| Crystal | Space group | Theory | Energy separation ΔE to the next valence band [eV] |
|---|---|---|---|
| tetragonal Hf2Nd2O5Te2 | I4/mmm, tetragonal | ML-r2SCAN+rVV10 | 0.004 |
| orthorhombic Ba15GeO17 | Pmm2, orthorhombic | ML-r2SCAN+rVV10 | 0.003 |